Surrogate-model predictions

{"compound": "Fm-3m Al(110) deposited on Pa-3 PdAs2(100)", "method": "ML-predicted r2SCAN+rVV10", "W_sep [J/m2]": 1.69}